# ML estimates for real and hypothetical materials (not first-principles results)

compound; space group; functional; result
Ti4ScO2; Cmcm; ML-r2SCAN; B/G 1.79
MnCrF7; C2; ML-r2SCAN+U; vibrational free energy at 100 K 60.6 meV atom⁻¹
Hf3ScZn8; P3m1; ML-r2SCAN; root-mean-square Fermi velocity 3.42 ×10⁵ m/s
RaCuMo2O8; P-3m1; ML-r2SCAN shifted to the HSE06 gap; estimated absorption threshold measured from the band-gap energy 0.100 eV
scandium monoselenide; Cmcm; ML-r2SCAN+rVV10; reflectance (λ = 550 nm) 28.6 %
Sc2Nb3Si4; Pnma; ML-r2SCAN; speed of longitudinal sound waves 7.47 km/s
Pt4Au2Sc; I4/mmm; ML-r2SCAN; minimum plasma frequency 3.58 eV
Na3HPo; Pm-3m; ML-r2SCAN+rVV10; atomisation energy per atom including spin-orbit effects 2.10 eV atom⁻¹
Y4Pd3Sn; Pmm2; ML-r2SCAN; solar-weighted absorptance of an optically thick sample 44.2 %
Fr2GeSe4; C2/m; ML-r2SCAN+rVV10 and r2SCAN; intensity of the strongest infrared line 144 km/mol
C6H9NO5S; P21; ML-r2SCAN; wavenumber of the most intense infrared band 2842 cm^-1
monoclinic CuAl (001) on zircon-type TbAsO4 (100); -; ML-r2SCAN+rVV10; closest atomic contact across the interface 1.82 Å
Cs3SbO4; P4122; ML-r2SCAN; m* of holes parallel to the (001) plane 10.0 m₀
BaNiGa2; Cmcm; ML-r2SCAN; reflectance at the local minimum of the reflection spectrum 37.4 %
ScZr5Co6; Immm; ML-r2SCAN; atomisation energy per atom including spin-orbit effects 5.35 eV atom⁻¹
SrPd2In; Pmmn; ML-r2SCAN; magnetization M 0.000 μB per atom